Surrogate-model predictions for possibly hypothetical materials (not first-principles results)

| Compound | Symmetry | System | Method | C_V/V [MJ/(m³ K)] |
|---|---|---|---|---|
| HfH₂O | #160 | 300 K | ML-r2SCAN meta-GGA | 2.43 |
| Ta₂BaO₆ | #62 | 300 K | ML-r2SCAN meta-GGA | 2.35 |
| Zr₈Ra₃BaO₁₈F₄ | #8 | 300 K | ML-r2SCAN meta-GGA | 2.27 |
| Ba2ScInSe5 | Cmc21 | at 300 K | ML-r2SCAN+rVV10 | 1.39 |
| Zn₃CaO₄ | #8 | 300 K | ML-r2SCAN meta-GGA | 2.58 |
| KAsSeO6 | P312 | at 300 K | ML-r2SCAN meta-GGA | 2.12 |
| SnNiO₃ | #161 | 300 K | ML-r2SCAN+U | 2.90 |
| Sn₂Sr₃Ba₃Ge | #189 | 300 K | ML-r2SCAN meta-GGA | 1.03 |